ML-r²SCAN gives the (100) surface of PdBi2 [Pa-3] a work function of 4.13 eV. ML-r2SCAN+rVV10 gives the (10-11) surface of La3Pd2 [R-3] a work function of 2.97 eV. ML-r²SCAN gives a (0 0 1)-oriented surface of Pa3O8 [Pmma] a work function of 6.60 eV. ML-r²SCAN gives a (2 0 1)-oriented surface of B4CN3 [Cmmm] a work function of 4.42 eV. ML-r²SCAN gives a (1 0 1)-oriented surface of Na3V7Ge12 [C2/m] a work function of 3.94 eV. ML-r²SCAN predicts that a (4 0 -3)-oriented surface of Sc2Pd2Al3 [C2/m] has a work function of 4.08 eV. ML-r²SCAN gives a (1 1 0)-oriented surface of CsCl-type HfOs a work function of 4.55 eV. ML-r2SCAN+rVV10 predicts that the (001) surface of Cu2TaNiS4 [P-42m] has a work function of 4.96 eV.